AlSb/In0.625Al0.375Sb on InP(001) / ML-HSE06 + SOC (remark: this method failed a lab check) / VBO (AlSb − In0.625Al0.375Sb) -0.46 eV
Ta2Cr3F4 [P21/c, monoclinic], (100) facet / an ML model of the study of adsorption in HSE06 (starting from r²SCAN's structures) / hydrogen adsorption energy calculated with the HSE06 hybrid functional -0.32 eV
holmium aluminate (HoAlO3) [P63/mmc, hexagonal] / ML-HSE / ε_s 16.1
Ir3Tl/a-HfO2 interface / ML-r²SCAN (remark: a learned potential made the glass) / work of adhesion W_ad for rigid separation 0.62 J/m^2
Nb3Te on Si(110), with segregated Ca / ML-r²SCAN with HSE06 band edges (remark: this method failed a lab check) / E_c − E_F at the interface 0.34 eV
DyBiSbAsSe6 [P21/m, monoclinic] / ML-r²SCAN+rVV10 / formation energy -0.72 eV/atom
α-lithium nitridovanadate / ML-r²SCAN / valence-band hole effective mass 1.52 m_e
La3S4/H-terminated diamond(100) / ML-r²SCAN / interface energy 1.05 J/m^2
Lu2Si4AgPd [P-3m1, trigonal] / ML-r²SCAN / electron-phonon resistivity at 300 K 26.3 μΩ cm
Be2InSbN4 [Pc, monoclinic], (010) facet / ML-r²SCAN+rVV10 / ionization potential 5.49 eV
Sr2MgPb2Mn4 [C2/m, monoclinic] / ML-r²SCAN+rVV10 / elastic shear modulus 26.3 GPa
P2Cl4 [P21/c] / ML-r²SCAN / conduction-band effective mass 2.22 m_e
largely disordered Al/a-ZrO2 interface / ML-r²SCAN (remark: a learned potential made the glass; this method failed a lab check) / EWF 3.63 eV
BaYHfAg4As5 [P3m1, trigonal] / ML-r²SCAN / estimated E_gap 0.00 eV
YTiIr2Al [I-4m2, tetragonal] / ML-r²SCAN / plasma frequency ω_p 3.61 eV
amorphous Ta69Fe24Si7 oxide / ML-r²SCAN (remark: a learned potential made the glass) / static dielectric constant 16.5